# Neural-network predictions for possibly hypothetical materials

When ordered CdTe0.125Se0.875 (Pnma) is calculated with ML-HSE06+D3, the predicted Eg is 1.48 eV.
We ran ML-r²SCANh on Zn2Sn2GeTe3SeS (P3m1) and found that its static dielectric constant ε0 is 48.1.
We ran ML-r²SCAN+rVV10 on a Cd(10-10) contact to BiOI monolayer and found that its unrelaxed work of separation W_sep is 0.30 J m-2.
We ran ML-r²SCAN+rVV10 with HSE06 band edges on Pm-3m TmTl(110) on Fm-3m PbF2(110) (remark: this method failed a lab check; 4f levels left out) and found that its n-type Schottky barrier height is 1.27 eV.
When the (11-21) face of Y3SiH2 (P63/mmc) is calculated with ML-r2SCAN, the surface energy per unit area is 1.05 J m-2.
We ran ML-HSE06 on Mn incorporated on the Al sublattice (Mn_Al) in K3Al2As3 (P21/m) (remark: further charges may be stable) and found that its transition level ε(0/-1) measured from the VBM is 0.46 eV.
We ran ML-r²SCAN+rVV10 on Mo3B2(100) covered by W2C(101), lattice match 2 (remark: this method failed a lab check) and found that its work of separation is 5.87 J m-2.
We ran ML-r²SCAN+rVV10 with HSE06 band edges on a film of Rh(111) on La2O2S(0001), lattice match 2 (remark: this method failed a lab check) and found that its n-type Schottky barrier height is 1.92 eV.
When the (001) face of Zr6TcIr (I4/mmm) is calculated with ML-r2SCAN, the surface energy per unit area is 1.66 J m-2.
We ran ML-r²SCAN+rVV10 on CuInS2(110) covered by HfS2(0001) (remark: this method failed a lab check) and found that its work of separation is 0.26 J m-2.
We ran ML-r²SCAN+rVV10 on amorphous Al46La30Mg24 oxynitride with 16% N (remark: a learned potential made the glass) and found that its energy of formation is -2.96 eV/atom.
We ran ML-r2SCAN on W3Os on top of a-HfO2 (remark: a learned potential made the glass) and found that its unrelaxed work of separation is 3.04 J m-2.